Values estimated by a neural network for real and hypothetical materials

crystal & symmetry & case & method & isochoric heat capacity [MJ/(m³ K)] \\
\hline
Y3RhO6 & R-3 & at 300 K & ML-DFT-r2SCAN & 2.40 \\
P6PtRh2 & P1 & temperature: 300 K & ML-DFT-r2SCAN & 2.23 \\
CaBe2Sb2 & P-3m1 & at 300 K & ML-r2SCAN+rVV10 & 1.66 \\
In2TeS4 & Pnna & temperature: 300 K & ML-DFT-r2SCAN & 1.45 \\
Zn3SiPN6 & Pna21 & temperature: 300 K & ML-DFT-r2SCAN & 2.51 \\
ThGdO4 & C2/c & temperature: 300 K & ML-DFT-r2SCAN & 2.44 \\
Cr3B7O13F & F-43c & temperature: 300 K & ML-r2SCAN+U & 2.54 \\
ZnIn2Te3Se & Pmm2 & at 300 K & ML-r2SCAN+rVV10 & 1.25 \\
Ag2SrBaAs2 & Pna21 & temperature: 300 K & ML-r2SCAN+rVV10 & 1.55 \\
GaMnSm3Te7 & C2/m & temperature: 300 K & ML-DFT-r2SCAN & 1.32 \\
CaCoNi3O6 & C2/m & at 300 K & ML-DFT-r2SCAN & 3.08 \\
Zr2O(PO4)2 & C2/m & at 300 K & ML-DFT-r2SCAN & 2.06 \\
TaNi2MgO6 & R3 & temperature: 300 K & ML-r2SCAN+U & 3.06 \\
ordered InSb0.5P0.5 & I-42d & temperature: 300 K & ML-DFT-r2SCAN & 1.30 \\
SbCu3O2(SeO3)2I & Pmmn & at 300 K & ML-r2SCAN+rVV10 & 2.21 \\
GaK3O4 & P-1 & temperature: 300 K & ML-DFT-r2SCAN & 2.09 \\
Ba3Te2S & P-3m1 & temperature: 300 K & ML-r2SCAN+rVV10 & 1.03 \\
CdY2CaP2O2 & R-3m & temperature: 300 K & ML-DFT-r2SCAN & 1.96 \\
PtCs2TeO6 & P-31c & temperature: 300 K & ML-DFT-r2SCAN & 1.70 \\
ordered Ba0.5Ca0.5S & P4/nmm & temperature: 300 K & ML-r2SCAN+rVV10 & 1.39 \\
CaGeS2O5 & Pcca & temperature: 300 K & ML-DFT-r2SCAN & 1.98 \\
BiYO3 & R3c & temperature: 300 K & ML-DFT-r2SCAN & 2.19 \\
CeAs6S8 & R-3 & temperature: 300 K & ML-DFT-r2SCAN & 1.47 \\
zinc orthotitanate & Fd-3m & temperature: 300 K & ML-DFT-r2SCAN & 3.02 \\